Approximate values from a learned model for possibly hypothetical materials (not first-principles results).

crystal, space group, theory, E_coh per atom [eV/atom]
BaNaBeSi₃Sb₄, F4̄3m, ML-r2SCAN+rVV10, 3.48
Ti₃Ni₃Au₂, Pmmm, ML-r2SCAN meta-GGA, 4.69
LaNiMg₂Al, Imm2, ML-r2SCAN meta-GGA, 3.35
Be₂PH, R3̄m, ML-r2SCAN meta-GGA, 3.40
CaFeIn, P1̄, ML-r2SCAN meta-GGA, 3.22
Pb₄O₇F, P4̄2₁m, ML-r2SCAN meta-GGA, 3.72
Ba2Ti2BeO7, Pm-3n, ML-r2SCAN meta-GGA, 6.28
La₄MgMo₂O₁₂, C2/m, ML-r2SCAN meta-GGA, 6.43